Estimated by a model fitted to DFT

According to surrogate r²SCAN+rVV10, TiIr3(111) deposited on Hf2N2S(0001) (remark: this method failed a lab check: work of separation) has an interfacial work of separation of 2.67 J/m^2.
At the surrogate r²SCAN+rVV10 level, MoN(10-11) deposited on trigonal GeO2(10-10) (remark: this method failed a lab check: work of separation) shows an interfacial work of separation of 3.12 J/m^2.